## Y (10-10) contact to single-layer SnO
ML-r²SCAN+rVV10 results
unrelaxed work of separation W<sub>sep</sub>: 1.7 J/m2

## a-SiO<sub>2</sub>/a-HfO<sub>2</sub> heterostructure with a ternary oxide interlayer of 75 cation% Al and 25 cation% Pr
ML-r2SCAN results
remark: a learned potential made the glass; this method failed a lab check; the HfO2 is largely crystalline
ΔV<sub>th</sub>: -0.14 V